{"compound": "Mg2TaNb2O8", "space_group": "P-1", "method": "ML-r2SCAN", "hole mass [m₀]": 3}
{"compound": "(010) monoclinic Al3YAs4 surface", "space_group": "Cm, #8", "method": "ML-r2SCAN", "ionization potential [eV]": 4.9}
{"compound": "monolayer WSSe (S side down) on Hf(0001)", "method": "ML-r2SCAN+rVV10", "work of adhesion W_adh for rigid separation [J m-2]": 2.7}
{"compound": "Zn4Te3S", "space_group": "Pmm2", "method": "ML-r2SCAN+rVV10", "estimated E_g [eV]": 1.4}
{"compound": "Sr2ZrGeS5", "space_group": "Cmc21", "system": "S migration by the interstitial mechanism, path: the easiest", "method": "ML-r2SCAN+rVV10 on a learned potential's paths", "E_m [eV]": 0.6}
{"compound": "rhombohedral Ir4La3S9O4", "space_group": "R3m, #160", "method": "ML-r2SCAN", "E_form [eV/atom]": -1.6}
{"compound": "ZrGe2/ZnS(110) Schottky contact", "method": "ML-r2SCAN", "interfacial energy [J m-2]": 0.1}
{"compound": "monoclinic Mo3BaS10", "space_group": "P21/c, #14", "system": "Mn incorporated on the Mo sublattice", "method": "ML-HSE06", "remark": "further charges may be stable", "(+/0) charge transition level above the VBM [eV]": 0.1}
{"compound": "orthorhombic Sr3As4", "space_group": "Fdd2, #43", "system": "C incorporated on the As sublattice", "method": "ML-HSE06", "remark": "further charges may be stable", "(0/-) charge transition level above the VBM [eV]": 1.0}
{"compound": "trigonal TcMg5GdNaN7", "space_group": "P32, #145", "method": "ML-r2SCAN", "estimated E_g [eV]": 1.4}
{"compound": "Tl2Mg11Cd4Te16", "space_group": "Cm", "system": "neutral Tl vacancy, Tl-rich", "method": "ML-r2SCAN+rVV10", "E_f [eV]": 1.1}
{"compound": "In0.8125Al0.1875As0.6875P0.3125/GaSb heterojunction, pseudomorphic on InP(110)", "method": "ML-HSE06+SOC", "remark": "this method failed a lab check", "conduction band offset E_c(GaSb) − E_c(In0.8125Al0.1875As0.6875P0.3125) [eV]": 0.5}
{"compound": "(011) orthorhombic Sc3AsSe6 surface", "space_group": "F222, #22", "method": "ML-r2SCAN+rVV10", "ionization potential [eV]": 5.6}
{"compound": "1L-SnO on a TiTe2 electrode", "method": "ML-r2SCAN+rVV10", "work of adhesion W_adh for rigid separation [J m-2]": 0.2}
{"compound": "cubic Mn4WSc", "space_group": "F-43m, #216", "method": "ML-r2SCAN", "estimated E_g [eV]": 0.0}
{"compound": "melt-quenched amorphous 91.9HfO2-8.1Nb2O5 (mol%)", "method": "ML-r2SCAN+rVV10", "remark": "a learned potential made the glass", "Young's modulus E [GPa]": 141}
{"compound": "(031) orthorhombic Ni3Co3Cd3Cs5F26 surface", "space_group": "Imma, #74", "method": "ML-r2SCAN", "specific surface energy [J m-2]": 0.5}
{"compound": "melt-quenched amorphous Mg0.47Si0.27La0.26O0.79N0.407", "method": "ML-r2SCAN", "remark": "a learned potential made the glass", "E_form [eV/atom]": -2.4}
{"compound": "tetragonal Hg3Cd9SrSe4S9", "space_group": "P4/nmm, #129", "method": "ML-HSE06", "estimated E_g [eV]": 1.4}
{"compound": "tetragonal HfZnMg4", "space_group": "P4/mmm, #123", "method": "ML-r2SCAN", "bulk modulus K [GPa]": 53}
{"compound": "Hg0.5625Cd0.0625Mg0.375Te/Hg0.5Cd0.5Se0.625Te0.375 on AlAs0.0625Sb0.9375(001)", "method": "ML-HSE06+SOC", "remark": "this method failed a lab check", "conduction band offset E_c(Hg0.5Cd0.5Se0.625Te0.375) − E_c(Hg0.5625Cd0.0625Mg0.375Te) [eV]": -0.7}
{"compound": "Tl in Ru at 900 K", "method": "ML-r2SCAN", "Gibbs free energy of grain boundary segregation [eV]": -0.9}
{"compound": "Y2Pt3Si2", "space_group": "Pbam", "method": "ML-r2SCAN", "shear modulus of elasticity [GPa]": 73}
{"compound": "Pt3Sn(111)/CdF2(111) stack", "method": "ML-r2SCAN+rVV10 with HSE06 band edges", "Φ_Bn [eV]": 0.9}